Machine-learning estimates for known or invented materials (not calculations)

Compound & Space group & Theory & Spin-orbit-induced spin splitting in the valence band [meV] \\
\hline
Ca2PdH4 & Pmmn & ML-r²SCAN+SOC & 0.00 \\
hexagonal Cu$_6$WSiS$_8$ & P6$_3$mc & ML-r²SCAN+SOC & 0.05 \\
RbTlGa2Br8 & R-3 & ML-r²SCAN+SOC & 0.00 \\
MgAlGaSi6Se7 & P1 & ML-r²SCAN+SOC & 2.77 \\